a-Ti16As19Se65 (at.%) by ML-r2SCAN+rVV10 (remark: a learned potential made the glass) → mean coordination 3.0